According to ML-r2SCAN+U, Li2ScTiO4 [Imm2] has a predicted band gap volume deformation potential of 3.7 eV.
At the ML-r2SCAN+rVV10 level, Ge2SiO4 [Pm] shows a predicted band gap volume deformation potential of 1.6 eV.
According to ML-r2SCAN+rVV10, HfTa2Sn2GeO13 [P-31m] has a predicted band gap volume deformation potential of -6.7 eV.
At the ML-r2SCAN+rVV10 level, C8F12Cl2 [P-31c] shows a predicted band gap volume deformation potential of 0.0 eV.
According to ML-r2SCAN+rVV10, Na3Zn2AuO3 [P-62m] has a predicted band gap volume deformation potential of 0.3 eV.
According to ML-r2SCAN+U+rVV10, CoBr3 [R-3] has a predicted band gap volume deformation potential of 1.2 eV.
At the ML-r²SCAN level, CuHg5PF8 [C2/m] shows a predicted band gap volume deformation potential of 0.8 eV.
At the ML-r2SCAN+rVV10 level, PtO(SeO4) [P212121] shows a predicted band gap volume deformation potential of -2.2 eV.
At the ML-r2SCAN+rVV10 level, CdHg2Te2Br2 [Pn-3] shows a predicted band gap volume deformation potential of -0.1 eV.
At the ML-r2SCAN+rVV10 level, GaBS3 [P-1] shows a predicted band gap volume deformation potential of 1.8 eV.
According to ML-r²SCAN, Sr3VS6 [Cmc21] has a predicted band gap volume deformation potential of 1.0 eV.
According to ML-r²SCAN, Ca2LaGeSbO8 [P21/c] has a predicted band gap volume deformation potential of -7.1 eV.
At the ML-r²SCAN level, BaMg3(P2O7)2 [P21/c] shows a predicted band gap volume deformation potential of -5.3 eV.
According to ML-r2SCAN+rVV10, C14H24Br2F4O4S4 [P-1] has a predicted band gap volume deformation potential of 0.5 eV.
According to ML-r²SCAN, Ag2Sb2O7 [C2/c] has a predicted band gap volume deformation potential of -0.1 eV.
At the ML-r2SCAN+rVV10 level, BaMg3SeS3 [R-3c] shows a predicted band gap volume deformation potential of 1.0 eV.
At the ML-r²SCAN level, Ra2CaV2O8 [R-3m] shows a predicted band gap volume deformation potential of -1.0 eV.
At the ML-r²SCAN level, TlSbNiO4 [R-3] shows a predicted band gap volume deformation potential of 3.8 eV.
At the ML-r²SCAN level, Ba3TeO6 [R-3] shows a predicted band gap volume deformation potential of -5.9 eV.
At the ML-r2SCAN+U level, CuCo2(AsO4)2 [P-1] shows a predicted band gap volume deformation potential of -0.1 eV.
According to ML-r2SCAN+U, LiV(AsO4)F [P-1] has a predicted band gap volume deformation potential of 1.4 eV.
According to ML-r2SCAN+rVV10, Y2InGaSe6 [R32] has a predicted band gap volume deformation potential of -1.0 eV.
According to ML-r2SCAN+rVV10, Pt2SiO6 [C2/m] has a predicted band gap volume deformation potential of -0.1 eV.